## YSeF (yttrium fluoroselenide) (space group P63/mmc, no. 194), (20-23)-oriented surface
ML-r2SCAN+rVV10 results
surface energy per unit area: 0.86 J/m²

## BaCa2Gd6O12 (space group I-42m)
ML-r²SCAN results
electron effective mass m*: 0.91 m_e

## MnGa2 (space group Fddd, no. 70), (011)-oriented surface
ML-r²SCAN results
vacuum work function: 4.29 eV

## Cu(100)–PdSe2 monolayer interface
ML-r2SCAN+rVV10 results
unrelaxed work of adhesion: 2.01 J/m²

## Mg4Ag9Pd9Rh2 (space group Cmc21, no. 36)
ML-r²SCAN results
intrinsic resistivity at 300 K: 10.9 μΩ cm

## In0.5Ga0.5As0.9375Sb0.0625/Zn0.3125Mg0.6875S0.25Se0.75 heterojunction, coherently strained to (110)-oriented GaSb
ML-HSE06 + spin-orbit coupling results
remark: this method failed a lab check
band offset CBM(Zn0.3125Mg0.6875S0.25Se0.75) − CBM(In0.5Ga0.5As0.9375Sb0.0625): 0.93 eV

## Ga2ZrO3 (space group P21/c), (011) surface
ML-r²SCAN results
vacuum work function: 4.20 eV

## BaTi0.5Hf0.5O3/Sr0.5Ba0.5ZrO3 heterojunction, coherently strained to (001)-oriented KNbO3
an ML model of a dielectric-dependent hybrid + spin-orbit coupling results
remark: this method failed a lab check
band offset VBM(BaHf0.5Ti0.5O3) − VBM(Ba0.5Sr0.5ZrO3): 0.32 eV